Surrogate-model predictions for materials that may not exist (not simulated directly).

ML-DFT (r2SCAN) run on aluminum nitride (000-1) covered by yttrium dodecaboride finished: interfacial energy = 1.9 J m-2
ML-DFT (r2SCAN) run on Ho2Te5(102) slab in Cmcm, #63 finished: γ_surf = 0.3 J m-2
ML-DFT (r2SCAN) run on CoSi on ZnO(0001) finished: interfacial energy = 0.9 J m-2
ML-DFT-PBEsol run on Ti3Ge21Se40(10-10) slab in P3m1, #156 finished: E_vac − E_F = 5.0 eV
ML-DFT (r2SCAN) run on W73Zr16B11 glass (remark: a learned potential made the glass; the modulus is about 15% above a fully relaxed glass's) finished: Young's modulus = 189 GPa
ML-DFT (r2SCAN) run on TaSi3 on amorphous ZrO2 (remark: a learned potential made the glass) finished: work of separation W_sep without relaxation = 1.8 J m-2
an ML model of a dielectric-dependent hybrid + SOC run on β-Ga2O3/β-(Al0.625Ga0.375)2O3, coherently strained to (−201)-oriented β-Al0.5Ga1.5O3 (remark: this method failed a lab check) finished: band offset VBM(β-Ga2O3) − VBM(β-Al1.25Ga0.75O3) = 0.3 eV
ML-HSE06 + SOC run on AlGaP (Al content 68.75%)/In0.25Ga0.75As0.25P0.75, coherently strained to (110)-oriented GaAs (remark: this method failed a lab check) finished: band offset CBM(In0.25Ga0.75As0.25P0.75) − CBM(Al0.6875Ga0.3125P) = 0.2 eV